Rough figures, taken from calculations and perturbed at random.

Using approximate HSE06, we find that the Eb (Al_Zn (q = +1) + V_Te (q = 0) + 2 e⁻ -> (Al_Zn–V_Te) (q = -1), positive means attraction) for an Al–vacancy defect pair (Al_Zn–V_Te) in zinc telluride (remark: the host may rearrange around Al_Zn–v_Te(-1); Al_Zn–v_Te can rearrange into a lower defect; v_Te can rearrange into a lower defect) is about 1.84 eV.
We report the approximate HSE06 Eb (neutral pair from neutral constituents, positive means attraction) for a Si–Sn defect pair (Si_Ga–Sn_Ga) in gallium nitride as -0.80 eV.
This section concerns Al_Ga or Al_In at the In₀.₅Ga₀.₅As/InP(001) interface (1.43×10¹⁴/cm²), whose solute energy within In₀.₅Ga₀.₅As referenced to that within InP in approximate HSE06 is about 0.03 eV.
Q: What is the approximate r2SCAN+rVV10 with HSE06 band edges φBn for a Pnma PtSi (101) contact to P6̄2m CaAgP (101̄0) (remark: this method failed a lab check: a barrier's change between two metals on one substrate)? A: about 0.1 eV.
